Estimated by a model fitted to DFT

Compound & Functional & Remark & Result \\
\hline
R-3m PtCoO2(0001) on Fm-3m PaAs(100) & ML-estimated r2SCAN+rVV10 & - & ideal work of separation (W_sep) 5.3 J m-2 \\
Tl(0001) in contact with fluorite-type CoSi2(110) & ML-estimated r2SCAN+rVV10 & this method has passed no lab check, and failed one on pairs that react & separation work 1.5 J m-2 \\